Estimated by a model fitted to DFT

formula; method; remark; separation work [J/m²]
RuB2(110) on hexagonal NbN(10-12); estimated r2SCAN+rVV10; -; 4.27
Fm-3m Cu(100) on P63cm YInO3(10-10); estimated r2SCAN+rVV10; this method failed a lab check: work of separation; 1.39